Output of a DFT surrogate for real and hypothetical materials:

With ML-r2SCAN+D4, we obtain for Sc8P3S4 (C2/m) an incompressibility of 94 GPa. Calculations on Na2GeSe3 (Cmc21) (evaluated at temperature T = 300 K) with ML-r²SCAN yield an isotopically pure κ_ph of 0.79 W m-1 K-1. Calculations on germanium-arsenic-selenium glass (21 at.% Ge, 51 at.% As and 28 at.% Se) with ML-r2SCAN with HSE06's shift (remark: a learned potential made the glass; this method failed a lab check) yield an estimated Tauc band gap of 0.98 eV. With ML-r2SCAN+rVV10 with HSE06 band edges, we obtain for beryllium oxide (11-20)/zinc-blende boron nitride (100) a VBO (BeO relative to BN) of -2.97 eV.